{"formula": "Ca4 N4 Ti1", "sg": "#2", "xc": "ML-DFT-HSE06", "predicted bandgap energy [eV]": 2.49}
{"formula": "Cr2 Cu5 O8 Ti1", "sg": "#12", "xc": "ML-DFT-HSE06", "predicted bandgap energy [eV]": 2.34}
{"formula": "Ag7 Cu1 Mg16 Rb8 S32", "sg": "#121", "xc": "ML-HSEsol", "predicted bandgap energy [eV]": 0.96}
{"formula": "Ag4 Cd1 O3", "sg": "#119", "xc": "ML-DFT-HSE06", "predicted bandgap energy [eV]": 0.61}
{"formula": "Ca4 Dy3 Mn3 O20 Sc1 Y3", "sg": "#123", "xc": "ML-DFT-HSE06", "remark": "4f levels left out", "predicted bandgap energy [eV]": 0.78}
{"formula": "Ag1 As2 In3 Te2", "sg": "#42", "xc": "ML-DFT-HSE06", "predicted bandgap energy [eV]": 0.36}
{"formula": "Cs2 F6 Pt1", "sg": "#225", "xc": "ML-DFT-HSE06", "predicted bandgap energy [eV]": 5.15}
{"formula": "Bi5 Hf6 Sb1", "sg": "#12", "xc": "ML-DFT-HSE06", "predicted bandgap energy [eV]": 0.00}
{"formula": "C13H17PO3", "sg": "#2", "xc": "ML-DFT-HSE06", "predicted bandgap energy [eV]": 4.70}
{"formula": "F2 Li2 N3 Sb3 Sr4 Ta2", "sg": "#82", "xc": "ML-DFT-HSE06", "predicted bandgap energy [eV]": 1.11}
{"formula": "CaTiAs2", "sg": "C2", "xc": "ML-DFT-HSE06", "predicted bandgap energy [eV]": 0.00}
{"formula": "Fr2Ba2CaO4", "sg": "R3m", "xc": "ML-DFT-HSE06", "predicted bandgap energy [eV]": 2.83}
{"formula": "Cu2 O6 Ti8 V1", "sg": "#141", "xc": "ML-DFT-HSE06", "predicted bandgap energy [eV]": 0.00}
{"formula": "In27BiP26", "sg": "F-43m", "xc": "ML-DD-r²SCANH with spin-orbit coupling", "predicted bandgap energy [eV]": 1.14}
{"formula": "Al1 Na4 Se3", "sg": "#12", "xc": "ML-DFT-HSE06", "predicted bandgap energy [eV]": 2.84}
{"formula": "H2 O4 Si1 Zn1", "sg": "#36", "xc": "ML-DFT-HSE06", "predicted bandgap energy [eV]": 5.83}
{"formula": "Ge7 S8 Sn1 Te2", "sg": "#143", "xc": "ML-DFT-HSE06", "predicted bandgap energy [eV]": 1.54}
{"formula": "Ga24 Ge5 O48 Si1", "sg": "#10", "xc": "ML-DFT-HSE06", "predicted bandgap energy [eV]": 4.05}
{"formula": "HTaO3", "sg": "R-3", "xc": "ML-DFT-HSE06", "predicted bandgap energy [eV]": 5.40}
{"formula": "Ge1 Rh2 Te6", "sg": "#162", "xc": "ML-DFT-HSE06", "predicted bandgap energy [eV]": 0.00}
{"formula": "YTi3B26Os9N", "sg": "P4/mmm", "xc": "ML-DFT-HSE06", "predicted bandgap energy [eV]": 0.00}
{"formula": "C2 O6 Rh1 Tl1", "sg": "#148", "xc": "ML-DFT-HSE06", "predicted bandgap energy [eV]": 3.52}
{"formula": "Al1 Li1 Mg1 S4 Si1", "sg": "#14", "xc": "ML-DFT-HSE06", "predicted bandgap energy [eV]": 2.67}
{"formula": "Ho1 N1 O4", "sg": "#189", "xc": "ML-DFT-HSE06", "remark": "4f levels left out", "predicted bandgap energy [eV]": 3.84}